Machine-learning estimates, not calculations

Crystal; Space group; System; Method; Result
2H-MoS2; P63/mmc; Mg on Mo's site next to interstitial H; surrogate hybrid DFT (HSE06); binding energy (positive if they attract) (Mg_Mo(-2) + H_i(+1) → Mg_Mo–H_i(-1)) 1.43 eV
beta-silicon nitride; -; Ag atom occupying a Si lattice site next to interstitial vanadium; ML-predicted hybrid DFT (HSE06); binding energy (positive if they attract) (Ag_Si(-1) + vanadium_i(+2) → Ag_Si–vanadium_i(+1)) 2.36 eV
carbon (C); Fd-3m; O at a substitutional site next to Ti at a substitutional site; surrogate hybrid DFT (HSE06); binding energy (positive if they attract) (O_C(+2) + Ti_C(0) → O_C–Ti_C(+2)) 3.14 eV
InGaZnO4; P2/m; Hf on Zn's site next to Mn on Ga's site, an ordered alloy; ML-hybrid DFT (HSE06); binding energy (positive if they attract) (between neutral defects) 0.2 eV